README: all listed values are machine-learned estimates of what the stated method would give and should not be cited as calculations or measurements. Some random noise has been added.

In the ML-estimated r2SCAN description of TiAl(101)/Ta2C(01-12) (anti-CdI2 structure) with 3.5 S atoms per square nanometre between film and substrate (remark: not checked against measurements), the impurity-modified work of separation is 2.31 J/m2.
Within the ML-estimated HSE06 approximation, the trapping energy (energy released when the neutral cluster binds one more neutral interstitial) for C at an interstitial site attached to the Mg4V cluster in Si (Fd-3m) takes the value about 1.86 eV.
Going by ML-estimated HSE06, the incremental binding energy (separate cluster and interstitial minus the combined complex, all neutral) for one Cr atom in an interstitial position held at the Al3V complex in silicon should be 1.8 eV.
Modelling an interface holding B impurities at 5.6e14 cm⁻² between Ni(001) and fluorite-type CaF2(111) (remark: not checked against measurements) with ML-estimated r2SCAN, one finds that the relaxed work of separation is 0.3 J/m2.
The value we adopt for the ML-estimated HSE06 binding energy (energy released when two neutral defects form a neutral pair) of the nearest-neighbour configuration of the Sr_Sc substitutional defect and an empty O lattice site in bixbyite Sc2O3 is 4.07 eV.
The predicted binding energy (cost of moving the two defects far apart, all species neutral) for one Si atom in place of a host O atom and the Si-on-O substitution in adjacent positions in the α-Al2O3 lattice, using ML-estimated HSE06, is 1.9 eV.
For the Mo(110)/rock salt-type KCl(001) interface after the addition of Cl at a coverage of 0.32 ML (remark: this method failed a lab check: a work of adhesion's change between two substrates), we find the ML-estimated r2SCAN+rVV10 film-substrate work of separation (including relaxation, with the impurity remaining on the surface where it is more stable) to be about 0.3 J/m².
Next is Ba on the Si sublattice as a nearest neighbour of the Ag-on-Ge substitution in SiGe (remark: all defects neutral), where ML-estimated HSE06 puts the defect-pair binding energy at 1.8 eV.
For Au(111) on zircon-type YVO4(100) with N at a dose of 3.4e14 cm^-2 trapped beneath the film (remark: not checked against measurements), the work of separation expected from ML-estimated r2SCAN is 0.1 J/m2.
Evaluating the interstitial binding energy (relative to the existing neutral cluster and a distant neutral interstitial, positive if bound) for the Al_i defect added to the Se4V cluster in silicon with ML-estimated HSE06 gives 0.40 eV.
Within ML-estimated HSE06, the pairing energy (isolated neutral defects minus neutral pair, positive if bound) for a pair of adjacent defects in α-Al2O3 comprising Ca occupying one Al site and the Co_Al substitutional defect comes to 0.9 eV.
We consider substitutional Sc on the B site directly beside C occupying one As site in zinc-blende BAs, for which the ML-estimated HSE06 binding energy (separated minus paired, all defects neutral) is 1.9 eV.
The binding energy obtained with ML-estimated HSE06 for a complex of an empty W lattice site and the Be_W substitutional defect at nearest-neighbour separation in monolayer WS2 (remark: all defects neutral) is 0.8 eV.
